Ra3Br5Cl (C2/c); ML-r²SCAN+rVV10; mean electron effective mass: 0.38 m_e